Machine-learning estimates, not calculations

diamond cubic Si (Fd3̄m, No. 227), Al_Si-Sc_Si pair | ML-HSE06 hybrid DFT | pair binding energy for Al_Si (q = -1) + Sc_Si (q = 0) → (Al_Si–Sc_Si) (q = -1) (positive means attraction): 0.45 eV